Provenance: each value below was estimated by a machine-learned model emulating the named method, and none was calculated or measured. Some random noise has been added.

Note that the surrogate r2SCAN+rVV10 relaxed interfacial work of separation for the Cu(111)/HfSiO4(100) (zircon structure) stack with Al impurities at 1.4e15 cm⁻² between the layers (remark: this method failed a lab check: a work of adhesion's change between two substrates) is 1.2 J/m².
The relaxed separation energy per unit area that surrogate r2SCAN assigns to the Ta(110)/baddeleyite-type HfO2(001) interface after the addition of Cr at a dose of 5.7e14 cm^-2 (remark: not checked against measurements) is about 1.3 J/m².
The surrogate r2SCAN+rVV10 result for the relaxed work of separation (impurity left on the energetically preferred surface) of Pt(001)/Sr-ended orthorhombic perovskite-type SrHfO3(101) with a sheet density of 4.5e14 H atoms per cm² between film and substrate (remark: this method failed a lab check: a work of adhesion's change between two substrates) is 1.4 J/m2.
The entry for the Ag(111)/Hf-ended aluminium diboride-type HfB2(0001) interface after the addition of N impurities at 8.4e14 cm⁻² (remark: this method has passed no lab check, and failed one on pairs that react) records the surrogate r2SCAN+rVV10 relaxed work of separation as 1.5 J/m².
The relaxed work of separation (cost per unit area of detaching the film, with the impurity on the more favourable face) for the Ag(111)/SrO-ended SrTiO3(001) (cubic perovskite structure) interface with Ti at an areal density of 5.5 nm^-2 (remark: this method failed a lab check: a work of adhesion's change between two substrates), according to surrogate r2SCAN+rVV10, is 1.9 J/m2.
The surrogate r2SCAN+rVV10 relaxed interfacial work of separation for Ni(001)/LiGaO2(010) (β-NaFeO2 structure) with N at an areal density of 13.1 nm^-2 between film and substrate (remark: this method failed a lab check: a work of adhesion's change between two substrates) is 0.7 J/m².
What does surrogate r2SCAN give for the relaxed separation work of the Ag(111)-on-Mo5Si3(101) (W5Si3 structure) interface carrying H impurities at 9.6e14 cm⁻² (remark: not checked against measurements)? about 1.4 J/m².
According to surrogate r2SCAN+rVV10, the relaxed separation work (lower of the values for leaving the impurity on the film or on the substrate) for the Ni(111)/KTaO3(110) (cubic perovskite structure) interface after the addition of an amount of B equivalent to 2/3 ML (remark: this method failed a lab check: a work of adhesion's change between two substrates) equals about 1.5 J/m2.
Method: surrogate r2SCAN+rVV10; property: relaxed work of separation (cost per unit area of detaching the film, with the impurity on the more favourable face); structure: an overlayer of Al(111) on V-ended aluminium diboride-type VB2(0001) with an amount of Ti equivalent to 0.67 ML at the buried interface (remark: this method has passed no lab check, and failed one on pairs that react); value: 4.6 J/m2.
When the interface between Sn(100) and TiSi2(010) (C54 structure) containing N impurities at 4.9e14 cm⁻² (remark: this method has passed no lab check, and failed one on pairs that react) is treated with surrogate r2SCAN+rVV10, the impurity-modified work of separation is 1.19 J/m2.
The short answer is that the surrogate r2SCAN+rVV10 separation energy per unit area (after relaxation, impurity kept on the side that minimizes the energy) for the interface between Al(001) and ζ-Fe2N-type Mo2C(110) containing Si at 1/3 monolayer coverage (remark: this method has passed no lab check, and failed one on pairs that react) is 2.9 J/m².
Surrogate r2SCAN+rVV10 puts the relaxed work of separation (impurity left on the energetically preferred surface) for the Sn(100)/Mo2B(101) (CuAl2 structure) boundary decorated with B at an areal density of 10.8 nm^-2 (remark: this method has passed no lab check, and failed one on pairs that react) at 1.60 J/m2.
